{"compound": "K2(H6TeO6)(MoO4)", "space_group": "No. 15", "method": "ML-DFT-r2SCAN", "remark": "without LO-TO splitting", "highest-frequency Γ mode without LO–TO splitting [cm⁻¹]": 3621}
{"compound": "Ir3Ge", "space_group": "I4/mcm", "system": "Ir and Ge on each other's sites, charge: 0", "method": "ML-DFT-r2SCAN", "defect formation energy E_form of a closely spaced antisite pair [eV]": 1.7}
{"compound": "Ni-In-Zn compound Ni2In2Zn", "space_group": "No. 71", "system": "(001) facet", "method": "ML-DFT-PBEsol", "surface energy per unit area [J m⁻²]": 1.2}
{"compound": "amorphous Se-Ga-Ge-Sb (13 at.% Ga, 9 at.% Ge and 5 at.% Sb, balance Se)", "method": "ML-DFT-HSE06", "remark": "a learned potential made the glass", "estimated band gap excluding tail states [eV]": 2.0}
{"compound": "ML TiS3 in contact with NiSi2 (110)", "method": "ML-r2SCAN+rVV10", "unrelaxed work of separation W_sep [J m⁻²]": 0.6}
{"compound": "Cs2LuScI2O3", "space_group": "No. 2", "method": "ML-r2SCAN+rVV10", "electron effective mass [m₀]": 1.2}
{"compound": "KAcOI2", "space_group": "No. 129", "method": "ML-r2SCAN+rVV10", "hole eff. mass [m₀]": 2.2}
{"compound": "K3FeTi2O7 (potassium iron titanium oxide)", "space_group": "No. 194", "system": "neutral O monovacancy (V_O), O-rich chemical potentials", "method": "ML-DFT-r2SCAN", "ΔEf [eV]": 4.4}
{"compound": "C10H8Br2N2Pd", "space_group": "No. 15", "method": "ML-r2SCAN+rVV10", "ΔHf [eV per atom]": 0.0}
{"compound": "Pr2GaBiWO6", "space_group": "Pmn21", "method": "ML-DFT-r2SCAN", "ΔHf [eV per atom]": -2.5}
{"compound": "RuAl (110) in contact with fluorite-structured ThO2 (110)", "method": "ML-r2SCAN+rVV10", "remark": "this method failed a lab check", "W_sep [J m⁻²]": 1.3}
{"compound": "stack of two VSe2Br2 monolayers", "method": "ML-r2SCAN+rVV10", "remark": "this method failed a lab check", "work of separation W_sep [J m⁻²]": 0.23}
{"compound": "YSc3Se6 (yttrium scandium selenide)", "space_group": "No. 11", "system": "temp. 300 K", "method": "ML-r2SCAN+rVV10", "isotope-pure lattice thermal conductivity (LTC) [W/m·K]": 2.4}
{"compound": "amorphous Si23.3Y8.3Al7.9O39.3N21.2", "method": "ML-DFT-r2SCAN", "remark": "a learned potential made the glass", "estimated bandgap with tail states [eV]": 3.6}
{"compound": "film of R3m NiS (11-20) on P-3m1 ZrS2 (0001)", "method": "ML-r2SCAN+rVV10", "remark": "this method failed a lab check", "W_sep [J m⁻²]": 0.3}
{"compound": "ErZn12/AlN (0001) Schottky contact", "method": "ML-r2SCAN with HSE06 band edges", "remark": "this method failed a lab check; 4f levels left out", "electron Schottky barrier [eV]": 2.5}